Learned estimates of DFT results for possibly hypothetical materials (not calculations):

When an As-on-S antisite (AsS) in AgGeAsS (space group R3m, #160) is calculated with ML-r2SCAN with HSE06 band edges (remark: further charges may be stable), the (-1/0) thermodynamic transition level above the valence band edge is 0.3 eV.

We ran ML-r2SCAN meta-GGA on Cs<sub>5</sub>NaTi<sub>2</sub>O<sub>7</sub> (space group P-1, #2) and found that its shear elastic modulus is 12 GPa.

When double-layer OsOI<sub>2</sub> is calculated with ML-r2SCAN+rVV10 (remark: this method failed a lab check), the work of separation W<sub>sep</sub> is 0.30 J m⁻².

We ran ML-r2SCAN with HSE06 band edges on VNi<sub>3</sub>/AlGaN<sub>2</sub>(0001) (remark: this method failed a lab check) and found that its n-SBH is 1.6 eV.

We ran ML-r2SCAN+rVV10 on non-crystalline Hf–La–Al–O (19.2 at.% Hf, 14.8 at.% La, 2.2 at.% Al and 63.8 at.% O) (remark: a learned potential made the glass) and found that its material density is 7.7 g/cc.

When Cd<sub>2</sub>SnGeO<sub>6</sub> (space group P2<sub>1</sub>/c, #14) is calculated with ML-r2SCAN meta-GGA, the shear elastic modulus is 90 GPa.

We ran ML-HSE06 with spin–orbit coupling on the In<sub>0.3125</sub>Ga<sub>0.6875</sub>As<sub>0.25</sub>P<sub>0.75</sub>–MgS<sub>0.75</sub>Se<sub>0.125</sub>Te<sub>0.125</sub> heterointerface (substrate: AlAs<sub>0.9375</sub>Sb<sub>0.0625</sub>(001)) (remark: this method failed a lab check) and found that its valence band lineup (first layer measured from the second layer) is 1.2 eV.

When Li substituting for Mg (LiMg) in Mg<sub>2</sub>HfO<sub>4</sub> (space group C2/m, #12) is calculated with ML-DD-RSH-CAM (remark: further charges may be stable), the (0/+1) thermodynamic transition level above the valence band edge is 1.2 eV.

When the (111) surface of alpha-NaTiO(PO<sub>4</sub>) is calculated with ML-r2SCAN+rVV10, the ionisation energy is 7.0 eV.

We ran an ML model of the study of adsorption in HSE06+D4 (starting from r2SCAN's structures) on the (100) surface of Y<sub>3</sub>TaC<sub>4</sub> (space group Pm-3m, #221) and found that its energy of adsorption of hydrogen from D4-corrected HSE06 is -1.5 eV.

We ran ML-r2SCAN+rVV10 with HSE06 band edges on the ZrSiSe–BiOCl monolayer interface (remark: this method failed a lab check) and found that its n-SBH is 0.2 eV.

When Zr6AuSn2 (space group P-62m) is calculated with ML-r2SCAN meta-GGA, the intraband plasma frequency is 3.3 eV.